About these data: all values are estimated by a machine-learned model of the named method and are neither calculated nor measured. Some random noise has been added.

For reference, the ML-estimated r2SCAN interfacial dopant segregation energy for substitutional N on the Si site at the plane of contact between Er (hcp) and Si(111) (remark: an idealized interface) is -1.9 eV.
What does ML-estimated r2SCAN give for the bulk-to-interface transfer energy (dopant energy at the best interface site minus that in the semiconductor) of the N_Si substitutional defect at the interface between Ta5B6 and Si(110) (remark: an idealized interface)? -1.9 eV.
In the case of N at an interstitial site where HfMo2 (relaxed from COD 1522747) meets Si(001) (remark: an idealized interface), the bulk-to-interface transfer energy (dopant energy at the best interface site minus that in the semiconductor) from ML-estimated r2SCAN is -1.1 eV.
If you need the best-site segregation energy (interface minus semiconductor interior) for the Re/Ge(001) heterointerface hosting the Mg_Ge substitutional defect (remark: an idealized interface), ML-estimated r2SCAN gives -1.99 eV.
Result for an interstitial Ag atom at the junction of ScRh3 and SiGe(001) (remark: an idealized interface), ML-estimated r2SCAN level, segregation energy (energy change on moving the dopant from inside the semiconductor to its most stable interface site): -2.4 eV.
Turning to Sb occupying one Si site sitting between the Y2In film and the Si(111) surface (remark: an idealized interface), the ML-estimated r2SCAN energy of segregation (dopant at the optimal interface site minus dopant in the semiconductor) amounts to about -0.6 eV.
Q: What is the ML-estimated r2SCAN segregation energy (dopant energy at the best interface site minus that inside the semiconductor) for the Al_i defect located at the Si(001)/Ta boundary (remark: an idealized interface)? A: about -3.0 eV.
Density functional theory with ML-estimated r2SCAN puts the energy of segregation (dopant at the optimal interface site minus dopant in the semiconductor) for a single O interstitial at the interface of Si(111) with an overlayer of Ru (remark: an idealized interface) at -0.1 eV.
Entry for LaIr2 (relaxed from COD 2310884) on Si(110) with an interstitial B atom at the interface (remark: an idealized interface): ML-estimated r2SCAN dopant segregation energy (positive if the dopant prefers the semiconductor interior to every interface site) = about -3.74 eV.
We consider the Ti interstitial at the interface of WB on Si(001) (remark: an idealized interface), for which the ML-estimated r2SCAN solute segregation energy (energy with the dopant at its preferred interface site less that with it in the semiconductor) is -2.32 eV.
Method: ML-estimated r2SCAN; property: interface segregation energy (referenced to the dopant inside the semiconductor, negative if the best interface site attracts it); structure: Al on a host lattice site at the buried interface of Ti2N-covered Ge(111) (remark: an idealized interface); value: -0.6 eV.
We report the ML-estimated r2SCAN interfacial segregation energy (energy at the preferred interface site, taking the semiconductor interior as zero) for the Zn_Si substitutional defect where Zr5Ge3 (Mn5Si3 type) meets Si(111) (remark: an idealized interface) as -1.38 eV.
For one B atom in place of a host Ge atom sitting between the Zr2Si film and the Ge(111) surface (remark: an idealized interface), ML-estimated r2SCAN gives the segregation energy (best interface site versus semiconductor bulk, negative values favour pile-up) as -0.6 eV.
Density functional theory with ML-estimated r2SCAN puts the interfacial segregation energy for an extra Cl atom between lattice sites at the interface between ZrGe (FeB type) and SiGe(110) (remark: an idealized interface) at -1.9 eV.
The ML-estimated r2SCAN result for the segregation energy (final minus initial energy as the dopant leaves the semiconductor interior for the best interface site) of Zn at an interstitial site at the amorphous TiO2/Si(001) interface (remark: an idealized interface; a learned potential made the glass) is -1.9 eV.
Estimated segregation energy per atom (most stable interface position minus a position inside the semiconductor) for Na at an interstitial site at the Ge(111) face beneath a layer of ZrSi (remark: an idealized interface) (ML-estimated r2SCAN): about -1.7 eV.
In the ML-estimated r2SCAN description of a substitutional Si atom at the interface of Ge(111) with an overlayer of NiSi2 (remark: an idealized interface), the bulk-to-interface segregation energy is -0.2 eV.
Checked the ML-estimated r2SCAN dopant segregation energy (best interface site relative to the semiconductor interior, negative if the interface is preferred) for an extra Al atom between lattice sites at the interface between LaGa2 (relaxed from COD 8101139) and Ge(001) (remark: an idealized interface) and got -1.94 eV.
